ML-DFT-r2SCAN gives the (312̄) face of Sr-Zn-Al compound Sr₈ZnAl₂ (C2/m) an E_vac − EF of 2.62 eV.

ML-DFT-r2SCAN predicts that the (211) surface of TiSi (Pnma) has an E_vac − EF of 4.12 eV.

ML-DFT-r2SCAN predicts that the (100) surface of SrRh2Fe2 (P4/nmm) has an E_vac − EF of 3.44 eV.

ML-DFT-r2SCAN gives the (101̄0) face of vanadium germanide VGe₂ (P6₂22) an E_vac − EF of 4.22 eV.